{"formula": "titanium palladium oxide (TiPd7O16)", "sg": "Immm, orthorhombic", "xc": "ML-r2SCAN", "E_coh [eV per atom]": 4.1}
{"formula": "ZrGe2S2O4", "sg": "C2/c, monoclinic", "xc": "ML-r2SCAN", "refractive index": 2.1}
{"formula": "BiAsSe3", "sg": "C2/m, monoclinic", "xc": "ML-r2SCAN", "electron effective mass along the c axis [mₑ]": 0.5}
{"formula": "SiTeBAlOxNy glass (Si:Te:B:Al = 91:5:3:1, O:N = 78:22)", "xc": "ML-r2SCAN+rVV10", "remark": "a learned potential made the glass", "average cation CN": 4.0}
{"formula": "GaRbP2Se6", "sg": "P2_1, monoclinic", "xc": "ML-r2SCAN+rVV10", "E(VB) − E(VB−1) [eV]": 0.02}
{"formula": "Sr5Sb2S2", "sg": "Ima2, orthorhombic", "xc": "ML-r2SCAN+rVV10", "E(VB) − E(VB−1) [eV]": 0.04}
{"formula": "I-42d CuAlS2(101) on P63mc CuI(0001)B, fit 2", "xc": "ML-r2SCAN+rVV10", "interface dipole Δ [eV]": 0.1}
{"formula": "CaSi on top of diamond(111)", "xc": "ML-r2SCAN with HSE06 band edges", "remark": "this method failed a lab check", "EF − Ev at the interface [eV]": 1.4}
{"formula": "K(Si2)F2", "sg": "C2/m, monoclinic", "xc": "ML-r2SCAN+rVV10", "hole DOS effective mass [mₑ]": 1.9}
{"formula": "RbNaLaNbO5", "sg": "C2/c, monoclinic", "xc": "ML-r2SCAN", "combined IR intensity of all vibrational modes [km/mol]": 6625}
{"formula": "VIr3(111) on a Si(111) substrate", "xc": "ML-r2SCAN+rVV10", "shortest interatomic distance across the interface [Å]": 2.4}
{"formula": "intermetallic Co2Rh9Ir", "sg": "P2, monoclinic", "xc": "ML-r2SCAN", "ε2^inter(1 eV)": 88}
{"formula": "calcium titanium zinc oxide (CaTi6Zn3O16)", "sg": "P2/m, monoclinic", "case": "for T = 300 K", "xc": "ML-r2SCAN", "coherence contribution to lattice thermal conductivity in percent": 27}
{"formula": "MgCaZn2Se4", "sg": "I-4", "xc": "ML-DD-r2SCANH with spin-orbit coupling", "offset of the lowest direct gap above the band gap computed with DD-r²SCANH [eV]": 0.00}
{"formula": "CuNiP2O7", "sg": "P-1, triclinic", "xc": "ML-r2SCAN+U shifted to the HSE06 gap", "E_onset (direct absorption, α = 10/μm) [eV]": 4.4}
{"formula": "zinc-blende aluminum nitride", "case": "V_N, at the defect's most favorable μ limit", "xc": "ML-r2SCAN with HSE06 band edges", "remark": "further charges may be stable", "defect formation energy at the valence band maximum (q = -1) [eV]": 7.7}
{"formula": "intermetallic Ta3Sc", "sg": "Pm-3n, cubic", "xc": "ML-r2SCAN", "ε2^inter(0.75 eV)": 59}
{"formula": "cesium gallium antimonide (CsGaSb2)", "sg": "C2/c, monoclinic", "xc": "ML-r2SCAN+rVV10 and r2SCAN", "second-order elastic constant C33 [GPa]": 47}
{"formula": "tantalum chromium boride (TaCr3B8)", "sg": "R-3m, rhombohedral", "xc": "ML-r2SCAN", "unsigned degree of spin polarisation at EF [%]": 0}
{"formula": "calcium manganese oxide (Ca3MnO4)", "sg": "C2/m, monoclinic", "xc": "ML-r2SCAN", "maximum atomic magnetic moment μ_max [Bohr magnetons]": 4}
{"formula": "intermetallic DyPdSn", "sg": "P6_3mc, hexagonal", "xc": "ML-r2SCAN", "C_abs/V of a small sphere in water (400–700 nm) [μm²/μm³]": 15}
{"formula": "titanium tin carbide (Ti2SnC)", "sg": "P6_3/mmc, hexagonal", "xc": "ML-r2SCAN", "plasma frequency along the direction where it is highest [eV]": 5.1}
{"formula": "BaRbMgTaO5", "sg": "P4/nmm, tetragonal", "xc": "ML-r2SCAN", "electron polaron binding energy [meV]": 189}
{"formula": "europium copper boride (EuCuB)", "sg": "P6_3/mmc, hexagonal", "case": "(10-12)-oriented surface", "xc": "ML-r2SCAN", "average surface stress (fxx + fyy)/2 (positive in tension) [N/m]": 0.6}